Formula, Functional, Remark, Threshold voltage shift [V]
"amorphous SiO2/HfO2 with a mixed-oxide dipole layer (75% Sn, 25% Li)", ML-DFT (r2SCAN), a learned potential made the glass; this method failed a lab check; the HfO2 is largely crystalline, -0.269
"amorphous SiO2/HfO2 with a mixed-oxide dipole layer (75% Ga, 25% B)", ML-DFT (r2SCAN), a learned potential made the glass; this method failed a lab check; the HfO2 is largely crystalline, 0.097
"amorphous SiO2/HfO2 with a mixed-oxide dipole layer (75% Be, 25% U)", ML-DFT (r2SCAN), a learned potential made the glass; this method failed a lab check; the HfO2 is largely crystalline, 0.041
"amorphous SiO2/HfO2 with a mixed-oxide dipole layer (50% Ga, 50% Yb)", ML-DFT (r2SCAN), a learned potential made the glass; this method failed a lab check; the HfO2 is largely crystalline, -0.069
amorphous SiO2/HfO2 with an oxide layer of 75% Eu and 25% Rb, ML-DFT (r2SCAN), a learned potential made the glass; this method failed a lab check; the HfO2 is largely crystalline, -0.847
"amorphous SiO2/HfO2 with a mixed-oxide dipole layer (75% Ba, 25% Po)", ML-DFT (r2SCAN), a learned potential made the glass; this method failed a lab check; the HfO2 is largely crystalline, -1.342
"amorphous SiO2/HfO2 with a mixed-oxide dipole layer (50% Sc, 50% Mg)", ML-DFT (r2SCAN), a learned potential made the glass; this method failed a lab check; the HfO2 is largely crystalline, -0.258
amorphous SiO2/HfO2 with an oxide layer of 50% Li and 50% Y, ML-DFT (r2SCAN), a learned potential made the glass; this method failed a lab check; the HfO2 is largely crystalline, -0.668
amorphous SiO2/HfO2 with an oxide layer of 75% Ac and 25% Ta, ML-DFT (r2SCAN), a learned potential made the glass; this method failed a lab check; the HfO2 is largely crystalline, -0.496
"amorphous SiO2/HfO2 with a mixed-oxide dipole layer (75% Sr, 25% Li)", ML-DFT (r2SCAN), a learned potential made the glass; this method failed a lab check; the HfO2 is largely crystalline, -1.135
"amorphous SiO2/HfO2 with a mixed-oxide dipole layer (75% Ti, 25% Po)", ML-DFT (r2SCAN), a learned potential made the glass; this method failed a lab check; the HfO2 is largely crystalline, -0.568
"amorphous SiO2/HfO2 with a mixed-oxide dipole layer (75% Ge, 25% Pr)", ML-DFT (r2SCAN), a learned potential made the glass; this method failed a lab check; the HfO2 is largely crystalline, -0.215
amorphous SiO2/HfO2 with an oxide layer of 75% Nd and 25% Hg, ML-DFT (r2SCAN), a learned potential made the glass; this method failed a lab check; the HfO2 is largely crystalline, -0.759
amorphous SiO2/HfO2 with an oxide layer of 75% Yb and 25% Be, ML-DFT (r2SCAN), a learned potential made the glass; this method failed a lab check; the HfO2 is largely crystalline, -0.227
"amorphous SiO2/HfO2 with a mixed-oxide dipole layer (50% Gd, 50% Ta)", ML-DFT (r2SCAN), a learned potential made the glass; this method failed a lab check; the HfO2 is largely crystalline, -0.209
amorphous SiO2/HfO2 with an oxide layer of 75% Po and 25% Nb, ML-DFT (r2SCAN), a learned potential made the glass; this method failed a lab check; the HfO2 is largely crystalline, -0.855
"amorphous SiO2/HfO2 with a mixed-oxide dipole layer (75% Ho, 25% Ce)", ML-DFT (r2SCAN), a learned potential made the glass; this method failed a lab check; the HfO2 is largely crystalline, -0.411
stack with a mixed oxide of actinium (50%) and tin (50%) between amorphous SiO2 and amorphous HfO2 at a coverage of 3.6×10¹⁴ cations/cm², ML-DFT (r2SCAN), a learned potential made the glass; this method failed a lab check; the HfO2 is largely crystalline, -0.401
"amorphous SiO2/HfO2 with a mixed-oxide dipole layer (75% Ba, 25% V)", ML-DFT (r2SCAN), a learned potential made the glass; this method failed a lab check; the HfO2 is largely crystalline, -1.138
"amorphous SiO2/HfO2 with a mixed-oxide dipole layer (50% Li, 50% V)", ML-DFT (r2SCAN), a learned potential made the glass; this method failed a lab check; the HfO2 is largely crystalline, -0.723
"amorphous SiO2/HfO2 with a mixed-oxide dipole layer (50% U, 50% Y)", ML-DFT (r2SCAN), a learned potential made the glass; this method failed a lab check; the HfO2 is largely crystalline, -0.212
"amorphous SiO2/HfO2 with a mixed-oxide dipole layer (75% Ho, 25% Rb)", ML-DFT (r2SCAN), a learned potential made the glass; this method failed a lab check; the HfO2 is largely crystalline, -0.762
amorphous SiO2/HfO2 with an oxide layer of 75% B and 25% Th, ML-DFT (r2SCAN), a learned potential made the glass; this method failed a lab check; the HfO2 is largely crystalline, -0.261
amorphous SiO2/HfO2 with an oxide layer of 75% Be and 25% P, ML-DFT (r2SCAN), a learned potential made the glass; this method failed a lab check; the HfO2 is largely crystalline, 0.016
"amorphous SiO2/HfO2 with a mixed-oxide dipole layer (75% Tc, 25% Y)", ML-DFT (r2SCAN), a learned potential made the glass; this method failed a lab check; the HfO2 is largely crystalline, -0.247
"amorphous SiO2/HfO2 with a mixed-oxide dipole layer (50% V, 50% Sm)", ML-DFT (r2SCAN), a learned potential made the glass; this method failed a lab check; the HfO2 is largely crystalline, -0.287
"amorphous SiO2/HfO2 with a mixed-oxide dipole layer (50% Al, 50% Mo)", ML-DFT (r2SCAN), a learned potential made the glass; this method failed a lab check; the HfO2 is largely crystalline, 0.028
"amorphous SiO2/HfO2 with a mixed-oxide dipole layer (50% Ga, 50% Tb)", ML-DFT (r2SCAN), a learned potential made the glass; this method failed a lab check; the HfO2 is largely crystalline, -0.190
amorphous SiO2/HfO2 with an oxide layer of 75% Ag and 25% Ce, ML-DFT (r2SCAN), a learned potential made the glass; this method failed a lab check; the HfO2 is largely crystalline, -0.783
"amorphous SiO2/HfO2 with a mixed-oxide dipole layer (50% Pr, 50% Sn)", ML-DFT (r2SCAN), a learned potential made the glass; this method failed a lab check; the HfO2 is largely crystalline, -0.337
a-SiO2/boron oxide/a-HfO2 heterostructure with an interlayer cation sheet density of 3.6×10¹⁴ cm⁻², ML-DFT (r2SCAN), a learned potential made the glass; this method failed a lab check; the HfO2 is largely crystalline, -0.140
"amorphous SiO2/HfO2 with a mixed-oxide dipole layer (50% Ag, 50% Po)", ML-DFT (r2SCAN), a learned potential made the glass; this method failed a lab check; the HfO2 is largely crystalline, -0.907